Machine-learning estimates for materials that may not exist:

Within ML-r2SCAN+rVV10 with HSE06 band edges, a TaIr3(111) [Pm-3m] contact to Ga2O3(100) [C2/m] (remark: this method failed a lab check) is found to have an n-SBH of 0.43 eV.

Within ML-HSE06 + SOC, the interface of In0.5625Al0.4375As0.4375P0.5625 with AlP0.3125As0.6875 grown on GaAs(001) (remark: this method failed a lab check) is found to have a valence band discontinuity ΔEv (positive if higher in the first layer) of 0.28 eV.

Within ML-r2SCAN+U, CuSe2O7 in C2/c is found to have a bulk modulus K of 28.7 GPa.

Within ML-r2SCAN, orthorhombic Sc6Ti2Be6Zn5Ag5 in Cmmm, no. 65 is found to have a formation energy of -0.22 eV/atom.

triclinic Nd8MnCr7F24 in P-1, no. 2 was studied in ML-r2SCAN+U, where its G-modulus equals 30.5 GPa.

TeO2(110) [P4_12_12] on an AlInAs2(112) [P-4m2] [zincblende (110)] substrate, lattice match 2 was studied in ML-r2SCAN+rVV10 (remark: this method failed a lab check), where its ideal work of separation equals 0.90 J/m².

rhombohedral Zn8Os3Pd16 in R3m, no. 160 was studied in ML-r2SCAN, where its formation energy equals -0.23 eV/atom.

Within ML-PBEsol + SOC, tetragonal LaIrPdSi2 in I-4m2, no. 119 is found to have a bulk resistivity at room temperature of 29.7 uOhm cm.